About these data: all values are estimated by a machine-learned model of the named method and are neither calculated nor measured. Some random noise has been added.

In the ML-estimated HSE06 description of the nearest-neighbour pair of the Nb_i defect and the As-on-Be substitution in BeO (P63mc), the association energy (energy released on pairing, with all species neutral) is 3.08 eV.
Property: pair binding energy (neutral charge states, negative if unbound); system: the 1NN complex of the Mo_i defect with the Mo_i defect in In2O3; ML-estimated HSE06 value: 1.7 eV.
The ML-estimated HSE06 functional places the neutral-pair binding energy (positive when the pair is more stable than its separate neutral parts) for a single Cl interstitial with the Zn_La substitutional defect as its nearest neighbour in La2O3 at 1.4 eV.
The short answer is that the ML-estimated HSE06 binding energy (neutral pair relative to its separate neutral parts, positive if bound) for a defect pair in cuprite Cu2O with an interstitial W atom next to an extra Na atom between lattice sites is 1.7 eV.
Evaluating the pair binding energy (energy of the isolated neutral defects minus that of the neutral pair) for quartz-type GeO2 with the Cd-on-Ge substitution sitting right next to substitutional C on the Ge site with ML-estimated HSE06 gives about 1.4 eV.
